Machine-learning estimates, not calculations

{"formula": "α-GaN", "case": "Cl_N–V_Ga", "xc": "ML-predicted hybrid DFT (HSE06)", "binding energy Eb (neutral defects, energy cost of separating the pair) [eV]": 6.89}